* Li4VFe2CoWO12 (space group R-3m): ML-r2SCAN effective hole mass 3.3 m0
* Pt (001)/YAlO3 (100) stack: ML-r²SCAN+rVV10 with HSE06 band edges Schottky barrier to the conduction band 4.04 eV